RhLiNa<sub>2</sub>H<sub>4</sub> [Cmcm] by ML-r²SCAN → electron effective mass 0.41 m_0
La6Al3Cr2In2Ga3O24 [Ia-3d] by ML-r²SCAN → electron effective mass 1.29 m_0
CrZnO<sub>2</sub> [P6<sub>3</sub>/mmc] by ML-r2SCAN+U → electron effective mass 0.56 m_0
Si<sub>2</sub>Mo<sub>3</sub>P<sub>2</sub>O<sub>14</sub> [Cm] by ML-r2SCAN+U → electron effective mass 8.8 m_0